Surrogate-model predictions

Task: estimate the estimated HSE06 result for the 1NN complex of substitutional Ni on the Hf site with one Zr atom in place of a host Hf atom in HfO2 (space group Pca21).
Answer: pair binding energy (Ni_Hf(-1) + Zr_Hf(0) → Ni_Hf–Zr_Hf(-1)) 0.04 eV

Q: What does ML-predicted HSE06 give for the S_N substitutional defect adjacent to a single F interstitial in hexagonal GaN?
A: The binding energy (positive if they attract) (Fermi level at the conduction band's bottom) is 0.67 eV.

Q: What does estimated HSE06 give for substitutional K on the B sublattice paired with a Co atom at an interstitial site in bulk hexagonal BN?
A: The complex binding energy for total charge +2 is 2.24 eV.

Q: What does surrogate HSE06 give for the first-neighbour pair formed by the Fe_Si substitutional defect and a single F atom replacing O in α-quartz SiO2 (space group P3221)?
A: The binding energy, neutral complex from neutral partners is 5.48 eV.

Task: estimate the ML-HSE06 result for one N atom in place of a host C atom with a single Zn atom replacing C as its nearest neighbour in diamond (remark: shallow levels aren't counted).
Answer: ε(0/-1) − E_V 1.77 eV

Q: What does surrogate HSE06 give for B on La's site next to Nb on La's site in hexagonal La2O3 (remark: shallow levels aren't counted)?
A: The transition level above valence band (+2/+1) is 3.74 eV.

Q: What does ML-predicted HSE06 give for a Ge atom occupying a Si site paired with interstitial Mn in 4H-SiC (remark: shallow levels aren't counted)?
A: The transition level above valence band (0/-1) is 3.14 eV.

Q: What does estimated HSE06 give for Li on Ga's site next to W on Ga's site in β-Ga2O3?
A: The reaction energy gain for Li_Ga(-2) + W_Ga(+3) → Li_Ga–W_Ga(+1) is 2.78 eV.

Task: estimate the surrogate HSE06 result for magnesium on the scandium site next to an extra, interstitial chromium atom in C-type Sc2O3.
Answer: binding energy associated with Mg_Sc(-1) + Cr_i(+1) → Mg_Sc–Cr_i(0) 0.68 eV

Task: estimate the surrogate r2SCAN result for Ag_i, q = 0 in rock-salt MgO.
Answer: migration barrier 0.28 eV

Task: estimate the estimated HSE06 result for a single Be atom replacing Zr paired with the O_i defect at nearest-neighbour distance in monoclinic ZrO2 (space group P21/c).
Answer: binding energy (positive if they attract) (Fermi level at the conduction band's bottom) -0.22 eV

Q: What does estimated HSE06 give for the Mn_i-N_i pair in crystalline InGaZnO4, with Ga and Zn ordered in rows (remark: shallow levels aren't counted)?
A: The ε(+3/+2) above the valence band maximum is 0.9 eV.

Q: What does ML-HSE06 give for the Mg_Al-S_O pair in theta-Al2O3 (space group C2/m) (remark: shallow levels aren't counted)?
A: The transition level above valence band (+2/+1) is 0.94 eV.

Task: estimate the ML-predicted HSE06 result for the Au_Si-Pd_Si pair in silicon (remark: shallow levels aren't counted).
Answer: ε(0/-1) − E_V 0.6 eV

Q: What does ML-HSE06 give for mobile interstitial Si in the +2 charge state in cuprite Cu2O?
A: The migration barrier is 0.84 eV.

Task: estimate the ML-predicted HSE06 result for substitutional S on the As site directly beside a single Br atom replacing As in zinc-blende BAs.
Answer: binding energy at E_F = the conduction band's bottom 0.58 eV

Q: What does ML-predicted HSE06 give for As on the Se sublattice as a nearest neighbour of the Cl interstitial in 2H-WSe2 (space group P63/mmc)?
A: The pair binding energy for a Fermi level at the valence band's top is 0.66 eV.

Task: estimate the estimated HSE06 result for the Se_O-Si_Zr pair in HfZrO4 (space group Pc) (an ordered alloy).
Answer: E_B (neutral) 1.55 eV

Q: What does ML-predicted HSE06 give for a vacancy left by a missing In atom next to the Cu interstitial in zinc-blende InP (space group F-43m) (remark: shallow levels aren't counted)?
A: The +1/0 thermodynamic level below the CBM is 1.14 eV.

Task: estimate the ML-HSE06 result for a single Re atom replacing Ti next to an extra C atom between lattice sites in tetragonal SrTiO3 (space group I4/mcm).
Answer: binding energy (positive if they attract) (Re_Ti(0) + C_i(-1) → Re_Ti–C_i(-1)) 0.79 eV

Task: estimate the ML-r2SCAN result for the 0 state of the Ni interstitial in In2O3 (space group Ia-3) (bixbyite).
Answer: kinetic barrier to long-range diffusion 0.93 eV

Q: What does estimated HSE06 give for the first-neighbour pair formed by Zn at a site normally held by Sn and Ge on the Sn sublattice in rutile SnO2?
A: The energy lowering upon pairing, Ge_Sn(0) + Zn_Sn(-1) → Ge_Sn–Zn_Sn(-1) is 0.4 eV.

Task: estimate the surrogate HSE06 result for a Cl atom occupying a N site paired with substitutional Hf on the Al sublattice in w-AlN.
Answer: binding energy of the pair in charge state 0 1.22 eV

Q: What does ML-r2SCAN give for Co migration by the interstitial mechanism in GeO2 (space group P3121) (α-quartz, charge +1)?
A: The migration enthalpy is 0.35 eV.